Machine-learning estimates, not calculations

PdTe(10-10) (P63/mmc) on Ba2SnO4(001) (I4/mmm) by ML-r2SCAN+rVV10 (remark: this method failed a lab check: work of separation) → work of separation 0.52 J/m²
BaNbO3(110) (Pm-3m) on RbLuO2(0001) (R-3m) by ML-r2SCAN+rVV10 (remark: this method failed a lab check: work of separation) → work of separation 0.33 J/m²
Hf3Ge2(110) (P4/mbm) on MoO2(10-1) (P21/c) by ML-r2SCAN+rVV10 → work of separation 3.46 J/m²
Ti2O(0001) (P-3m1) on LaCu2(10-10) (P6/mmm) by ML-r2SCAN+rVV10 → work of separation 3.48 J/m²
Pnma Cr3C2(001) on P63cm YInO3(10-10) by ML-r2SCAN+rVV10 (remark: this method failed a lab check: work of separation) → work of separation 2.34 J/m²
Ag2F(01-11) (P-3m1) on LiO(10-10) (P63/mmc) by ML-r2SCAN+rVV10 (remark: this method failed a lab check: work of separation) → work of separation 0.73 J/m²
Fdd2 Ag2O3(010) on I41/a AgTcO4(001) by ML-r2SCAN+rVV10 → work of separation 1.03 J/m²
RbLaO2(10-14) (R-3m) on SrF2(110) (Fm-3m) by ML-r2SCAN+rVV10 → work of separation 0.87 J/m²
Pt2Si3(0001) (P63/mmc) on ThO2(111) (Fm-3m) by ML-r2SCAN+rVV10 (remark: this method failed a lab check: work of separation) → work of separation 1.79 J/m²
AuSn4(010) (Ccce) on NbB2(0001) (P6/mmm) by ML-r2SCAN+rVV10 → work of separation 3.37 J/m²
MnSb(10-10) (P63/mmc) on Hf3Te2(001) (I4/mmm) by ML-r2SCAN+rVV10 → work of separation 0.29 J/m²
Co2FeSi(100) (Fm-3m) on Au(111) (Fm-3m) by ML-r2SCAN+rVV10 → work of separation 2.81 J/m²
ZrO2(100) (P42/nmc) on CsN3(110) (I4/mcm) by ML-r2SCAN+rVV10 → work of separation 0.37 J/m²
LuIr2(110) (Fd-3m) on CdTe(110) (F-43m) by ML-r2SCAN+rVV10 (remark: this method failed a lab check: work of separation) → work of separation 1.94 J/m²
Pd(111) on TaSi2(0001) (C40 structure) by ML-r2SCAN+rVV10 (remark: this method has passed no lab check, and failed one on pairs that react) → work of separation 4.5 J/m²
Ta2N(11-2-1) (P-31m) on YPt2(111) (Fd-3m) by ML-r2SCAN+rVV10 → work of separation 3.94 J/m²